Estimates for ideal, clean interfaces

TiIr3(100)/BiInO3(110) stack
functional: ML-predicted r2SCAN+rVV10
remark: this method failed a lab check: work of separation
work of separation: 1.7 J/m²

P63mc AlN(0001)A on Fm-3m Ar(111)
functional: ML-predicted r2SCAN+rVV10
work of separation: 0.01 J/m²